Surrogate-model predictions

When mobile interstitial Ti in the +3 charge state in ZnO (wurtzite) is calculated with ML-predicted HSE06, the migration barrier is 1.23 eV.
When Sc_int^+1 in ZrO2 (monoclinic) is calculated with ML-predicted r2SCAN, the migration enthalpy is 2.33 eV.
We ran ML-r2SCAN on N_i(+3) in SiO2 (α-quartz) and found that its energy barrier for diffusion (excluding formation) is 1.36 eV.
We ran ML-estimated r2SCAN on As on interstitial sites carrying total charge 0 in Si (diamond-cubic) and found that its diffusion barrier is 0.26 eV.